ML estimates for materials that may not exist

We ran ML-DFT (r2SCAN) on a (100)-oriented surface of HgAg2SiSe2O2 (space group C2) and found that its ionization energy is 5.35 eV.
We ran ML-DFT (r2SCAN) on a (13-40)-oriented surface of NaPb3SiSe4Br3 (space group P6_3) and found that its ionization energy is 5.81 eV.
We ran ML-DFT (r2SCAN) on a (001)-oriented surface of HgAgSiPS2 (space group P2_1) and found that its ionization energy is 5.60 eV.
We ran ML-r2SCAN+rVV10 on the (01-12) surface of Sr3UO6 (space group R-3) and found that its ionization energy is 4.15 eV.
We ran ML-DFT (r2SCAN) on a (221)-oriented surface of AlK3Sb2 (space group Cmce) and found that its ionization energy is 2.87 eV.
We ran ML-r2SCAN+rVV10 on a (11-20)-oriented surface of ordered In0.5Al0.5Te (space group P6_3mc) and found that its ionization energy is 5.19 eV.
We ran ML-DFT (r2SCAN) on the (011) surface of Cs4CaBi2 (space group P21/c) and found that its ionization energy is 2.09 eV.
We ran ML-r2SCAN+rVV10 on a (110)-oriented surface of Bi2TeSe2 (space group Cmm2) and found that its ionization energy is 5.31 eV.
When a (001)-oriented surface of TlRbF4 (space group P4/mmm) is calculated with ML-r2SCAN+U, the ionization energy is 6.75 eV.
We ran ML-DFT (r2SCAN) on a (40-41)-oriented surface of NpSm6O12 (space group R-3) (remark: 4f levels left out) and found that its ionization energy is 5.12 eV.
When a (11-2)-oriented surface of MoGa2O5 (space group P2_1/c) is calculated with ML-DFT (r2SCAN), the ionization energy is 5.49 eV.
When a (110)-oriented surface of Cd3Li2Na4I8Cl4 (space group Pna2_1) is calculated with ML-r2SCAN+rVV10, the ionization energy is 6.52 eV.
When the (210) surface of Zn5TeS4 (space group I-4) is calculated with ML-DFT (r2SCAN), the ionization energy is 6.06 eV.
We ran ML-DFT (r2SCAN) on a (110)-oriented surface of ordered In0.5Al0.5N (space group Pmc2_1) and found that its ionization energy is 5.47 eV.
We ran ML-r2SCAN+rVV10 on a (110)-oriented surface of Al4GeSiSe2 (space group I-42m) and found that its ionization energy is 5.22 eV.
When a (20-1)-oriented surface of V6Mg10P9I5 (space group Cm) is calculated with ML-DFT (r2SCAN), the ionization energy is 3.93 eV.
When a (120)-oriented surface of C20H14 (space group P2_12_12_1) is calculated with ML-r2SCAN+rVV10, the ionization energy is 5.17 eV.
We ran ML-DFT (r2SCAN) on the (100) surface of LiHF2 (space group Pa-3) and found that its ionization energy is 9.14 eV.
When a (10-11)-oriented surface of Sr4NaB3N6 (space group R3) is calculated with ML-DFT (r2SCAN), the ionization energy is 2.57 eV.
We ran ML-DFT-PBEsol on a (100)-oriented surface of NbK3O3S (space group P2_1/m) and found that its ionization energy is 4.16 eV.
We ran ML-r2SCAN+rVV10 on a (0001)-oriented surface of SrAs2Se4 (space group R-3m) and found that its ionization energy is 5.84 eV.
We ran ML-DFT (r2SCAN) on the (210) surface of CsBH4 (space group F-43m) and found that its ionization energy is 6.67 eV.
We ran ML-DFT (r2SCAN) on a (010)-oriented surface of MgSiAsN (space group Cc) and found that its ionization energy is 5.27 eV.
We ran ML-DFT (r2SCAN) on a (20-23)-oriented surface of ScYSi4CN6 (space group P6_3mc) and found that its ionization energy is 4.70 eV.
We ran ML-DFT (r2SCAN) on a (10-10)-oriented surface of Li2O (space group P-62m) and found that its ionization energy is 3.53 eV.
When a (001)-oriented surface of Na2RaCl4 (space group Pnma) is calculated with ML-DFT (r2SCAN), the ionization energy is 6.87 eV.
When the (20-1) surface of Fe2VO4 (space group C2/m) is calculated with ML-r2SCAN+U, the ionization energy is 4.60 eV.
We ran ML-DFT (r2SCAN) on a (11-1)-oriented surface of BiKSe2 (space group C2/c) and found that its ionization energy is 4.63 eV.
When a (10-12)-oriented surface of B3AsP2 (space group P3m1) is calculated with ML-DFT (r2SCAN), the ionization energy is 5.37 eV.
When the (010) surface of OsZnSi (space group Fdd2) is calculated with ML-DFT (r2SCAN), the ionization energy is 4.72 eV.
When a (0001)-oriented surface of Bi2Ca2O5 (space group P-3m1) is calculated with ML-r2SCAN+rVV10, the ionization energy is 5.03 eV.
We ran ML-r2SCAN+rVV10 on the (010) surface of Rb2TeS2 (space group Cmc21) and found that its ionization energy is 3.56 eV.